1. amorphous 49.2La<sub>2</sub>O<sub>3</sub>·38.7MgO·6.5Al<sub>2</sub>O<sub>3</sub>·5.6B<sub>2</sub>O<sub>3</sub>: ML-r²SCAN+rVV10 (remark: a learned potential made the glass) mass density 5.40 g/cm³
2. Y8Zr4Te5Se15 (C2/m), (011) surface: ML-r²SCAN+rVV10 surface energy γ 0.50 J/m^2
3. GaN with an a-BeHfO<sub>3</sub> overlayer: ML-r²SCAN with hybrid band edges (remark: a learned potential made the glass; this method failed a lab check) conduction band offset (CBO, BeHfO<sub>3</sub> relative to GaN) 2.24 eV
4. MgHo<sub>2</sub>O<sub>2</sub> (P4/mbm, no. 127): ML-r²SCAN room-temperature resistivity 38.6 μΩ cm
5. nickel orthoarsenate (Ni<sub>3</sub>(AsO<sub>4</sub>)<sub>2</sub>) (Cmce, no. 64), at T = 300 K: ML-r²SCAN+U lattice thermal conductivity κ<sub>l</sub> in the absence of isotopic disorder 15.2 W/(m K)
6. film of Mn<sub>3</sub>Ir on a-ZrO<sub>2</sub>: ML-r²SCAN (remark: a learned potential made the glass; this method failed a lab check) effective work function (EWF) 4.36 eV
7. Ti (0001) deposited on Ni<sub>2</sub>B (112) (CuAl2 type): ML-r²SCAN+rVV10 (remark: this method failed a lab check) W<sub>sep</sub> 5.16 J/m^2
8. AgYTeS (P2<sub>1</sub>/c, no. 14), Ag-site vacancy, optimal growth conditions for forming the defect: ML-r²SCAN with HSE06 band edges (remark: further charges may be stable) E<sub>form</sub> (E<sub>F</sub> at midgap) 0.01 eV
9. ULaNa<sub>2</sub>S<sub>4</sub> (P2/m, no. 10): ML-r²SCAN+rVV10 effective mass (holes) 2.97 m0
10. NiScEr(310) surface (Pm, no. 6): ML-r²SCAN vacuum work function 3.25 eV
11. Mg3TeO6 (R-3), (01-12) surface: ML-r²SCAN valence band maximum below the vacuum level 5.92 eV
12. I-42d CuGaTe2(110) on Fddd Sc2S3(001): ML-r²SCAN+rVV10 with HSE06 band edges barrier height for holes going from CuGaTe<sub>2</sub> to Sc<sub>2</sub>S<sub>3</sub> 1.31 eV
13. amorphous 31Al<sub>2</sub>O<sub>3</sub>·33.1HfO<sub>2</sub>·29SiO<sub>2</sub>·6.9B<sub>2</sub>O<sub>3</sub>: ML-r²SCAN (remark: a learned potential made the glass) low-frequency dielectric constant 8.9
14. amorphous 63.6ZrO<sub>2</sub>·15.6Bi<sub>2</sub>O<sub>3</sub>·10.4HfO<sub>2</sub>·10.4TeO<sub>2</sub>: ML-r²SCAN (remark: a learned potential made the glass) low-frequency dielectric constant 23.1
15. a-Si<sub>13</sub>As<sub>10</sub>Sb<sub>52</sub>Te<sub>25</sub>: ML-r²SCAN+rVV10 (remark: a learned potential made the glass) modulus of elasticity in tension 28.5 GPa
16. amorphous 65.9HfO<sub>2</sub>·22Nb<sub>2</sub>O<sub>5</sub>·12.2SiO<sub>2</sub>: ML-r²SCAN+rVV10 (remark: a learned potential made the glass) ΔE<sub>f</sub> -3.31 eV atom⁻¹
17. amorphous 76.5WO<sub>3</sub>·23.5La<sub>2</sub>O<sub>3</sub>: ML-r²SCAN with HSE06's shift (remark: a learned potential made the glass; this method failed a lab check) predicted Tauc-plot optical bandgap 4.41 eV
18. Rb2PbTi2O6 (I4/mmm): ML-r²SCAN and r²SCAN+rVV10 total (electronic + ionic) dielectric constant 22.3
19. Zr<sub>3</sub>YF<sub>15</sub> (P-1, no. 2): ML-r²SCAN shear modulus μ 37.8 GPa
20. In<sub>2</sub>U<sub>3</sub>Gd<sub>5</sub>O<sub>2</sub> (P2<sub>1</sub>, no. 4): ML-r²SCAN plasma energy ħω_p 1.46 eV
21. Zn<sub>4</sub>Au<sub>4</sub>Sr<sub>3</sub> (Immm, no. 71): ML-HSE predicted energy gap 0.00 eV
22. Pt<sub>2</sub>Zr<sub>5</sub>(30-1) surface (C2/c, no. 15): ML-r²SCAN vacuum work function 3.69 eV
23. ordered Sr<sub>0.5</sub>Ca<sub>0.5</sub>O (R-3m, no. 166): ML-r²SCAN ion-clamped dielectric constant (r²SCAN) 3.49
24. a-Ge<sub>36</sub>Si<sub>7</sub>Se<sub>57</sub>: ML-HSE (remark: a learned potential made the glass) predicted electronic gap not counting tail states 2.13 eV